Surrogate-model predictions

zinc-blende ZnS, B atom occupying a Zn site paired with a S vacancy; estimated HSE06; pair binding energy (B_Zn(+1) + v_S(+2) → B_Zn–v_S(+3)) -0.38 eV
rutile GeO2, Ag on the Ge site paired with Ga on the Ge site; ML-estimated HSE06; neutral binding energy 0.84 eV